Estimates, from a fitted model

# ML-estimated volume per atom [Å^3]; ML-estimated bulk modulus [gigapascals]; ML-estimated total thermal conductivity [W/(cm K)]
KCo2Cl5: 24, 18.8, 0.0126
Sr3In2Si2: 29, 43.5, 0.0465
Na4Mo5H4S2O23: 13.1, 32.0, 0.0151
CrTe6Cl30O6 [C2/m]: 27, 9.5, 0.0102
Gd2ZnTe2S2O14: 13.6, 59, 0.0149
HgAg8Se5 [P2_1/m, no. 11]: 22, 55, 0.00229
CuRb4Ba3IN: 47, 10.6, 0.0052
NaCs2ScF6: 17.6, 36.1, 0.0137
H3WC3Ag2O2: 13.3, 25.6, 0.0244
Li3ScN2O6: 10.5, 44.2, 0.0188
Li2Mn2Zn4Si4O15: 12.1, 102, 0.0256
(NH4)2AgInF6 [Fm-3m, no. 225]: 9.8, 27.6, 0.0096
Rh2Se: 15.5, 175, 0.079
Cd2VH7O8 [P2_1/c, no. 14]: 9.8, 45.7, 0.0125
Nb3Te5Cl7: 27, 26.5, 0.0158
Co7Os6: 12.4, 312, 0.54